Output of a DFT surrogate for possibly hypothetical materials (not first-principles results).

Calculations on Mg3Al4Zn6Ge3W2 in F-43m with ML-r²SCAN yield a bulk modulus of 98 GPa. With ML-r²SCAN, we obtain for Sb3Ni4Ge4 in Immm a bulk modulus of 112 GPa. Calculations on Ta8CuTePdPt8 in P-3m1 with ML-r2SCAN+rVV10 yield a bulk modulus of 159 GPa. With ML-r2SCAN+rVV10, we obtain for Sm2GeTe in I4_1/amd a bulk modulus of 64 GPa. With ML-r²SCAN, we obtain for Sr2Li3Sn in R-3m a bulk modulus of 21 GPa. With ML-r2SCAN+rVV10, we obtain for UO2Cl2 (uranyl chloride) in R-3m a bulk modulus of 24 GPa. With ML-r²SCAN, we obtain for ZrTa4Al in F-43m a bulk modulus of 164 GPa. With ML-r2SCAN+rVV10, we obtain for Ge4TeMoW2O20 in P1 a bulk modulus of 94 GPa. Calculations on Th3Fe2Cl4 in P-6 with ML-r²SCAN yield a bulk modulus of 41 GPa. With ML-r2SCAN+rVV10, we obtain for Cu3TaTe3Se in R3m a bulk modulus of 40 GPa. Calculations on Ca2YMoP3 in I-4m2 with ML-r²SCAN yield a bulk modulus of 71 GPa. With ML-r²SCAN, we obtain for LiMgIrH6 in P-43m a bulk modulus of 58 GPa. With ML-r²SCAN, we obtain for Mg2In4SeS7 in Cm a bulk modulus of 66 GPa. With ML-r²SCAN, we obtain for Ca2Fe2Cu3C4 in Fmmm a bulk modulus of 133 GPa. Calculations on Ba6VGa12Fe4Cu3Sn12 in P-4m2 with ML-r²SCAN yield a bulk modulus of 58 GPa. With ML-r²SCAN, we obtain for KPa2HfIn4 in R-3m a bulk modulus of 47 GPa.